{"formula": "a-Sb–S (48 at.% Sb and 52 at.% S)", "xc": "ML-r2SCAN with HSE06's shift", "remark": "a learned potential made the glass; this method failed a lab check", "predicted Tauc gap [eV]": 1.2}
{"formula": "amorphous Hf85Ni15 oxynitride with 62% N", "xc": "ML-r2SCAN with HSE06's shift", "remark": "a learned potential made the glass; this method failed a lab check", "predicted Tauc gap [eV]": 2.9}
{"formula": "amorphous La48Hf45Ba7 oxide", "xc": "ML-r2SCAN with HSE06's shift", "remark": "a learned potential made the glass; this method failed a lab check", "predicted Tauc gap [eV]": 5.4}
{"formula": "amorphous Al58B27Na10Ge5 oxide", "xc": "ML-r2SCAN with HSE06's shift", "remark": "a learned potential made the glass; this method failed a lab check", "predicted Tauc gap [eV]": 5.6}
{"formula": "a-Ge–Si–As–Se (39 at.% Ge, 22 at.% Si, 12 at.% As and 27 at.% Se)", "xc": "ML-r2SCAN with HSE06's shift", "remark": "a learned potential made the glass; this method failed a lab check", "predicted Tauc gap [eV]": 0.9}
{"formula": "amorphous Sb35Ge23Te20Se22", "xc": "ML-r2SCAN with HSE06's shift", "remark": "a learned potential made the glass; this method failed a lab check", "predicted Tauc gap [eV]": 0.5}
{"formula": "amorphous Cr52Ga38Ge10 oxide", "xc": "ML-r2SCAN with HSE06's shift", "remark": "a learned potential made the glass; this method failed a lab check", "predicted Tauc gap [eV]": 3.8}
{"formula": "amorphous Nb58Bi19La13Pb10 oxide", "xc": "ML-r2SCAN with HSE06's shift", "remark": "a learned potential made the glass; this method failed a lab check", "predicted Tauc gap [eV]": 3.9}